Approximate values: calculated results with some random noise added.

This section concerns Si-site P in sinoite (disilicon dinitride oxide), whose metastable (+1/0) charge transition level above the VBM in approximate HSE06 is about 5.45 eV.
Within the approximate r²SCAN approximation, the metastable (-3/-4) charge transition level above the VBM for a Ti vacancy defect in anatase titanium dioxide takes the value about 0.12 eV.
For the metastable (-1/-2) charge transition level above the VBM of a complex of O-site F and Hf-site Zr in ferroelectric orthorhombic hafnia, approximate r²SCAN yields about 4.2 eV.
In this work, the metastable (+3/+2) charge transition level above the VBM for a complex of N-site P and the F interstitial in wurtzite gallium nitride (P63mc) at the approximate r²SCAN level is about 0.17 eV.
Estimated metastable (-1/-2) charge transition level above the VBM for a complex of O-site F and Zr-site La in ordered Hf0.5Zr0.5O2 (Pc, ordered alloy structure) (remark: F_O–La_Zr(-2) has rearranged away from the named sites; the host may rearrange around F_O–La_Zr(-2)) (approximate r²SCAN): 4.40 eV.
What does approximate r²SCAN give for the metastable (+1/0) charge transition level above the VBM of a complex of As-site C and an As vacancy defect in zincblende gallium arsenide (F-43m)? about -0.5 eV.
Modelling C on N's site next to Fe on Ga's site in wurtzite GaN (P63mc) (remark: C_N–Fe_Ga(+3) has rearranged away from the named sites) with approximate HSE06, one finds that the metastable (+3/+2) charge transition level above the VBM is about 0.66 eV.
Note on Ge on Y's site next to Ge on Y's site in cubic Y2O3 (Ia-3): metastable (+1/0) charge transition level above the VBM with approximate HSE06 is 2.71 eV.
Approximate HSE06 predicts the metastable (+2/+1) charge transition level above the VBM for S on O's site in beta-Ga2O3 (C2/m) to be about 2.14 eV.
Note that the approximate r²SCAN metastable (+4/+3) charge transition level above the VBM for a complex of Hf-site Sn and the N interstitial in monoclinic hafnia is -0.9 eV.
Method: approximate r²SCAN; property: metastable (+6/+5) charge transition level above the VBM; structure: a complex of Hf-site Ba and O-site C in monoclinic hafnia (P21/c) (remark: the host may rearrange around Ba_Hf–C_O(+6); Ba_Hf–C_O(+6) may not be converged); value: 0.13 eV.
The approximate HSE06 functional places the metastable (0/-1) charge transition level above the VBM for the H interstitial in monoclinic hafnia (P21/c) at 2.4 eV.
Checked the approximate HSE06 metastable (-1/-2) charge transition level above the VBM for a complex of Al-site Be and Al-site Ge in w-aluminum nitride and got about 4.9 eV.
In this work, the metastable (+3/+2) charge transition level above the VBM for a complex of an O vacancy defect and the H interstitial in m-zirconium dioxide at the approximate HSE06 level is 3.2 eV.
If you need the metastable (+2/+1) charge transition level above the VBM for a complex of Hf-site Ca and an O vacancy defect in monoclinic hafnia (remark: the host may rearrange around Ca_Hf–v_O(+2); a lower state of Ca_Hf–v_O(+2) may be missing), approximate HSE06 gives about 1.02 eV.
